monoclinic As2Te3 (201)/monoclinic InTaO4 (010) interface; ML-r2SCAN+rVV10 (remark: this method failed a lab check); work of interfacial separation 0.37 J m⁻²
Al0.125Ga0.875Sb/Al0.4375Ga0.5625As0.125Sb0.875 on InAs(110); ML-HSE06+SOC (remark: this method failed a lab check); ΔEv (Al0.125Ga0.875Sb relative to Al0.4375Ga0.5625As0.125Sb0.875) 0.21 eV
monolayer Bi2Te3 on Pt(100); ML-r2SCAN+rVV10; unrelaxed W_sep 2.55 J m⁻²
P3H36C36I2Br in C2/c; ML-r2SCAN+rVV10; hole effective mass 10.1 mₑ
HfCoSn3 in Cmmm; ML-DFT (r2SCAN) (remark: without LO-TO splitting); highest Γ-point phonon frequency 264 cm-1
CuS2O5 in C2/c, no. 15; ML-r2SCAN+U+rVV10; shear elastic modulus 13.8 GPa
Rb2WO4 in Pnma; ML-DD-r2SCANH with spin-orbit coupling; estimated VBM–CBM gap 8.62 eV
Cr2SiH in R-3m, no. 166; ML-DFT (r2SCAN); intrinsic resistivity at 300 K 35.6 micro-ohm cm
Sb2Os3Sn(0001) in P-3m1, no. 164; an ML model of the study of adsorption in HSE06 (starting from r2SCAN's structures); H adsorption energy (HSE06) -0.63 eV
RhLaN2 in R-3m, no. 166; ML-hybrid DFT (HSE06); estimated VBM–CBM gap 1.04 eV
Co3Fe(011) in Imma, no. 74; ML-r2SCAN+rVV10; surface energy σ 2.98 J m⁻²
film of tetragonal HgI2 (001) on hexagonal Li3P (0001); ML-r2SCAN+rVV10 with HSE06 band edges; ΔEv (HgI2 relative to Li3P) -1.40 eV
a-GaO0.91N0.39/GaN; ML-r2SCAN with hybrid band edges (remark: a learned potential made the glass; this method failed a lab check); ΔEc (Ga1O0.91N0.39 relative to GaN) 0.09 eV
Ge2Si2OS7(112) in I4_1/a, no. 88, from the bulk band edges; ML-hybrid DFT (HSE06); E_vac − E_VBM 7.33 eV
LiUNbO6 in P21/c; ML-DFT (r2SCAN); low-frequency dielectric constant 17.6
Cu2ZnSnO4 in Pbcn; ML-r2SCAN+rVV10; average electron effective mass 0.43 mₑ
Ga11FeRa2O20 in Cm, no. 8; ML-DFT (r2SCAN); hole effective mass 10.3 mₑ
film of hexagonal CdS (10-10) on GeZr (110) (F-43m); ML-r2SCAN+rVV10 with HSE06 band edges; ΔEv (CdS relative to GeZr) -1.52 eV
GaPt3Ge5 in Imm2, no. 44; ML-DFT (r2SCAN); ħω_p 4.79 eV
a-La0.5Y0.5O1.29N0.14/1L MoSe2; ML-r2SCAN with hybrid band edges (remark: a learned potential made the glass; this method failed a lab check); ΔEc (La0.5Y0.5O1.29N0.14 relative to MoSe2) 2.85 eV
monoclinic BaBiO3 (10-1)/α-B6O (01-12) interface, lattice match 2; ML-r2SCAN+rVV10 (remark: this method failed a lab check); work of interfacial separation 3.29 J m⁻²
NH4AlO2 in P2_1/c, no. 14; ML-r2SCAN+rVV10; average electron effective mass 0.48 mₑ
Ir2S3O12 in P-1, no. 2; ML-r2SCAN+U; average electron effective mass 4.0 mₑ
1L PdSe2/Ta (100); ML-r2SCAN+rVV10; unrelaxed W_sep 6.41 J m⁻²